Surrogate-model predictions

formula & theory & remark & W$_{sep}$ [J m⁻²] \\
\hline
Pnma Cr3C(011) on P63/mmc Re(10-10) & ML-estimated r2SCAN+rVV10 & - & 6.1 \\
Pt$_2$Si(100) grown on La$_2$TiO$_5$(100) & ML-estimated r2SCAN+rVV10 & this method failed a lab check: work of separation & 1.71 \\
Y$_2$BiO$_2$(001) grown on Rb$_2$HgO$_2$(101) & ML-estimated r2SCAN+rVV10 & this method failed a lab check: work of separation & 1.26 \\
Ca(111) grown on RhSi(111) & ML-estimated r2SCAN+rVV10 & - & 3.15 \\
ZrGe(010) grown on Al(100) & ML-estimated r2SCAN+rVV10 & - & 2.3 \\
HoTe(100) grown on Sm$_2$O$_2$Se(01$\bar{1}$1) & ML-estimated r2SCAN+rVV10 & this method failed a lab check: work of separation & 0.86 \\
NbGa$_3$(101) grown on La$_{10}$Si$_8$O$_3$(10$\bar{1}$0) & ML-estimated r2SCAN+rVV10 & - & 2.44 \\
Zn$_2$PN$_3$(100) grown on hexagonal MoS$_2$(0001) & ML-estimated r2SCAN+rVV10 & - & 0.43 \\
Ag$_2$F(01$\bar{1}$1) grown on SrMg$_2$As$_2$(10$\bar{1}$1) & ML-estimated r2SCAN+rVV10 & this method failed a lab check: work of separation & 1.31 \\
TaB(111) grown on Ca$_4$Sb$_2$O(001) & ML-estimated r2SCAN+rVV10 & this method failed a lab check: work of separation & 1.63 \\
Be(0001) grown on AuSn$_4$(001) & ML-estimated r2SCAN+rVV10 & - & 1.36 \\
Sr$_2$Nb$_5$O$_9$(001) grown on Cu$_3$Au(100) & ML-estimated r2SCAN+rVV10 & - & 1.35 \\
YScO$_3$(001) grown on Bi$_2$Al$_4$O$_9$(100) & ML-estimated r2SCAN+rVV10 & - & 0.58 \\
In(101) grown on Nd$_2$O$_2$Se(0001) & ML-estimated r2SCAN+rVV10 & this method failed a lab check: work of separation & 0.64 \\
TaN(10$\bar{1}$1) (P$\bar{6}$m2) grown on KTbS$_2$(10$\bar{1}$4) & ML-estimated r2SCAN+rVV10 & this method failed a lab check: work of separation & 1.98 \\
VH$_2$(111) grown on LaMg$_3$(111) & ML-estimated r2SCAN+rVV10 & - & 1.93 \\